Sr-Al-Ag-Sn compound Sr2Al4AgSn3 [P-4m2] by ML-DFT-r2SCAN → plasma frequency ωp 4.09 eV
potassium zinc tin phosphide K2Zn3SnP4 [Cm], temperature: 300 by ML-r2SCAN+rVV10 → isotopically pure average lattice thermal conductivity at 300 K (r2SCAN, BTE) 2.31 W/m·K